Estimates, from a fitted model

For each compound: ML-estimated formation energy [eV/atom]; ML-estimated modulus of compression [gigapascals]; ML-estimated Debye temperature Θ_D [kelvin]; ML-estimated atomic volume [Å³]; ML-estimated Young's modulus [GPa]
Cd3N2: 0.25, 112, 279, 15.5, 106
AlP<sub>2</sub>I<sub>11</sub>Cl<sub>2</sub>: -0.38, 9.1, 106, 40, 12.2
zirconium sulfide (Zr<sub>5</sub>S<sub>8</sub>): -1.8, 75, 349, 20, 106
potassium scandium chloride (K<sub>3</sub>ScCl<sub>6</sub>): -2.4, 17.6, 226, 29, 23.9
SrNaPO<sub>4</sub>: -3.0, 72, 460, 12.8, 94
cesium rhenium sulfide (CsReS<sub>4</sub>): -0.72, 13.3, 136, 29, 16.9
L21 Pd<sub>2</sub>TiIn: -0.57, 142, 239, 16.3, 103
PdBi3: -0.17, 54, 129, 27, 43.1
Ga<sub>2</sub>Ge<sub>2</sub>Pb<sub>3</sub>Se<sub>10</sub>: -0.53, 31.6, 183, 27, 43.4
rubidium beryllium chloride (Rb<sub>3</sub>Be<sub>2</sub>Cl<sub>9</sub>) (P6<sub>3</sub>/m): -1.8, 11.1, 162, 28, 13.4
lithium tin fluoride (Li<sub>2</sub>SnF<sub>6</sub>): -3.0, 45.7, 413, 11.1, 74
RuPb<sub>2</sub> intermetallic: 0.10, 86, 165, 22, 80
Sn<sub>7</sub>Rh<sub>3</sub> intermetallic: -0.42, 123, 287, 20, 146
Be12Ni: -0.10, 125, 1024, 8.2, 265
VBi intermetallic: -0.03, 64, 204, 21, 94
HfB6 (Pm-3m): -0.27, 197, 597, 9.1, 247
Rb2PtCl4: -1.6, 13.4, 148, 32, 18.2
As<sub>21</sub>Re<sub>25</sub>: -0.10, 205, 319, 15.6, 244
yttrium arsenide (YAs<sub>2</sub>) (P6/mmm): -1.0, 76, 304, 22, 107
NRu<sub>3</sub>: 0.07, 286, 399, 11.8, 288
Ti0.7512Zr0.1878P0.089O1.972: -3.3, 179, 576, 11.0, 179
Fe<sub>1.04</sub>Te<sub>0.84</sub>Se<sub>0.16</sub>: -0.18, 36.2, 196, 21, 52
CuSn<sub>2</sub> intermetallic: -0.05, 72, 231, 21, 81
Mo(BrSe)<sub>2</sub>: -0.52, 17.1, 151, 28, 23.8